{"compound": "NaMgAs(001) deposited on BeS(110)", "method": "ML-r2SCAN+rVV10", "remark": "this method failed a lab check", "ideal work of separation [J m-2]": 0.24}
{"compound": "P3121 IrGe4(10-10) on Cmcm ZrTe5(010)", "method": "ML-r2SCAN+rVV10", "remark": "this method failed a lab check", "ideal work of separation [J m-2]": 0.67}
{"compound": "4H SiC(11-20) deposited on CuInTe₂(110)", "method": "ML-r2SCAN+rVV10", "remark": "this method failed a lab check", "ideal work of separation [J m-2]": 1.09}
{"compound": "Er(0001) deposited on trigonal SiO₂(10-11), coincidence cell 2", "method": "ML-r2SCAN+rVV10", "remark": "this method failed a lab check", "ideal work of separation [J m-2]": 3.38}
{"compound": "Fm-3m Fe3Si(100) on I4/mmm TiAl3(001)", "method": "ML-r2SCAN+rVV10", "remark": "this method failed a lab check", "ideal work of separation [J m-2]": 4.60}
{"compound": "P21/c MoO2(010) on Cmcm YSi(001), fit 4", "method": "ML-r2SCAN+rVV10", "remark": "this method failed a lab check", "ideal work of separation [J m-2]": 2.11}
{"compound": "Fm-3m PbSe(111) on I-42d CuGaTe2(103)", "method": "ML-r2SCAN+rVV10", "remark": "this method failed a lab check", "ideal work of separation [J m-2]": 0.53}
{"compound": "Hf₃Al₃C₅(0001) deposited on Sr₄As₂O(001)", "method": "ML-r2SCAN+rVV10", "remark": "this method failed a lab check", "ideal work of separation [J m-2]": 1.12}
{"compound": "C2/m Ni3Sn4(001) on F-43m AlSb(111)B", "method": "ML-r2SCAN+rVV10", "remark": "this method failed a lab check", "ideal work of separation [J m-2]": 1.42}
{"compound": "PaAs(100) deposited on Sr₃Ti₂O₇(001)", "method": "ML-r2SCAN+rVV10", "remark": "this method failed a lab check", "ideal work of separation [J m-2]": 1.18}
{"compound": "MgTe₂O₅(110) deposited on Ba₂PCl(0001)", "method": "ML-r2SCAN+rVV10", "remark": "this method failed a lab check", "ideal work of separation [J m-2]": 0.63}
{"compound": "VRh₃(110) deposited on BaF₂(111)", "method": "ML-r2SCAN+rVV10", "remark": "this method failed a lab check", "ideal work of separation [J m-2]": 1.03}
{"compound": "Ca₂Si(011) deposited on LaRh₂(100)", "method": "ML-r2SCAN+rVV10", "remark": "this method failed a lab check", "ideal work of separation [J m-2]": 2.57}
{"compound": "Bi(0001) deposited on Cu(111), coincidence cell 3", "method": "ML-r2SCAN+rVV10", "remark": "this method failed a lab check", "ideal work of separation [J m-2]": 1.28}
{"compound": "SnS(100) deposited on AuSn₄(001)", "method": "ML-r2SCAN+rVV10", "remark": "this method failed a lab check", "ideal work of separation [J m-2]": 0.51}
{"compound": "GaSb(100) deposited on Mg₂Sn(110), coincidence cell 2", "method": "ML-r2SCAN+rVV10", "remark": "this method failed a lab check", "ideal work of separation [J m-2]": 1.12}